Estimates, from a fitted model

For each compound: ML-estimated enthalpy of formation [eV/atom]; ML-estimated Debye temperature [kelvin]; ML-estimated bulk modulus B [GPa]; ML-estimated thermal conductivity [W/(m K)]
Cs2KLaCl6 (Fm-3m): -2.47 160 17 0.74
Fe1 Nb1 Te4: -0.36 190 38 2.20
Hf0.92Se0.9O0.1: -1.46 290 130 2.33
CdBiI5: -0.50 110 14 0.381
Li1 Pr1 S2: -2.06 310 53 1.73
PbSiO4: -1.94 370 90 7.3
Mn1 N2: 0.06 490 100 15.5
CsAg9Te5: -0.25 140 41 0.187
Sb3 Tb5: -1.14 230 69 5.3
Cl1 Ho1 Se1: -2.32 200 33 2.74
Ho0.25Lu0.75B12: -0.28 950 220 68
ditungsten nitride: -0.18 410 380 28.5
Br1 Ga1 O1: -1.71 230 29 4.62
Cr2 Ge1 O4: -2.06 500 130 3.61
B4 Fe3: -0.28 780 250 26.4
Sc0.99Ta0.01Ga2: -0.61 360 90 20.5
Br2 Ca1 H4 O2: -1.52 240 23 1.45
Ga1 La1: -0.66 250 54 6.2
Ag3As: 0.03 190 90 20.9
Cd1 H6 O7 Te1: -1.13 340 44 1.54
B1 Fe1 Te2: -0.08 220 46 5.8
Rh6 V5: -0.34 400 230 21.2
C2 I4 Pd2 S3: 0.00 120 12 1.78
K6Ta2N3F25: -2.53 200 16 0.79
Ge0.4Sn0.6O2: -1.98 610 220 38.9
Au3 Cs2 Cu1 I8: -0.59 90 11 0.274
Cu0.95Co0.05AsO5.5H4: -1.14 390 41 2.65
monoclinic O2 Se2 Y2 (C2/m): -2.79 310 90 3.51
Co1 O6: -0.30 280 16 3.21
CrN0.291O0.679: -1.49 580 180 10.5
monoclinic Ga3 S3 Sb1 (Cm): -0.73 270 47 1.90
cubic O15 Si4 (I-43d): -1.71 350 18 6.7